# Learned estimates of DFT results for known or invented materials (not simulated directly)

The (110) surface of SrHfO3 (space group Pm-3m, no. 221) (from the bulk band edges) was studied in ML-HSE06, where its VBM depth below vacuum equals 7.06 eV. The (21-31) surface of Ba3Fe(BO3)3 (space group R-3) (from the bulk band edges) was studied in ML-HSE06, where its VBM depth below vacuum equals 6.22 eV.